According to ML-r2SCAN with HSE06 band edges, a PdSn/AlGaN2 (000-1) Schottky junction (remark: this method failed a lab check) has an electron barrier height of 2.64 eV.

According to an ML model of a learned potential, glassy SiO2-MgO-Ta2O5 (43.2 mol% MgO and 13.6 mol% Ta2O5, balance SiO2) has a mass per unit volume of 4.15 g cm⁻³.

At the ML-r2SCAN+rVV10 level, Fm-3m Al(111) on Fd-3m CoCr2O4(111) (remark: this method failed a lab check) shows a work of separation of 2.01 J/m2.

At the ML-r2SCAN+rVV10 level, Fr6EuBr8 [Fm-3m] shows an estimated energy gap of 0.86 eV.